1. Ru6NiSi (No. 123): ML-r2SCAN estimated E_gap 0.00 eV
2. V3Ni2As (No. 6): ML-r2SCAN estimated E_gap 0.00 eV